Properties predicted by machine learning for real and hypothetical materials (not simulated directly)

Task: estimate the ML-r2SCAN and r2SCAN+rVV10 result for tetragonal SnB2P2PbS9 in P4mm, No. 99.
Answer: static dielectric constant 17.4

Task: estimate the ML-DFT (r2SCAN) result for the tetragonal TiHfAs (112) surface in I4/mmm, No. 139.
Answer: work function 3.87 eV

Q: What does ML-r2SCAN+rVV10 with HSE06 band edges give for I4/mcm TiSb2(101) on R-3m Ge4As2Te7(0001) (remark: this method failed a lab check)?
A: The electron barrier is 0.09 eV.

Q: What does ML-r2SCAN+rVV10 give for amorphous Ge25Te28S47 (remark: a learned potential made the glass)?
A: The formation energy is -0.16 eV/atom.

Q: What does ML-DFT (r2SCAN) give for the a-SiO2/a-HfO2 interface with Sn–Ca oxide interlayer (cation ratio 75:25) (remark: a learned potential made the glass; this method failed a lab check; the HfO2 is largely crystalline)?
A: The threshold shift is -0.253 V.

Q: What does ML-r2SCANh give for orthorhombic Ta2Sr5O10 in Cmc21, No. 36?
A: The electronic permittivity is 3.50.

Task: estimate the ML-r2SCAN+rVV10 result for melt-quenched amorphous Ga8Te65S27 (remark: a learned potential made the glass).
Answer: density 4.99 g/cm³

Task: estimate the ML-hybrid DFT (HSE06) result for orthorhombic LuRbCl4 in Pbcn, No. 60.
Answer: electronic permittivity 2.57

Task: estimate the ML-r2SCAN+rVV10 result for orthorhombic VYS3 in Pnma, No. 62.
Answer: plasma frequency 0.46 eV

Task: estimate the ML-r2SCAN with HSE06's shift result for melt-quenched amorphous 87TiO2-13WO3 (mol%) (remark: a learned potential made the glass; this method failed a lab check).
Answer: estimated Tauc gap 3.95 eV

Q: What does ML-DFT (r2SCAN) give for the orthorhombic CoPt4Fe (110) surface in Pmma, No. 51?
A: The surface energy is 1.95 J/m2.

Q: What does ML-r2SCAN+rVV10 with HSE06 band edges give for single-layer GaS in contact with VN(100) (remark: this method failed a lab check)?
A: The electron barrier is 0.40 eV.